Estimates, from a fitted model

ML-estimated formation enthalpy [eV atom⁻¹]:
Ga7Ir3 | -0.45
Li2Au | -0.40
Ni0.02Co0.98Se0.89 | -0.34
LuFO | -4.18
YbCo5 | -0.11
OsF4 | -1.68
CuLu2S4 | -1.73
CaAgPO4 | -2.48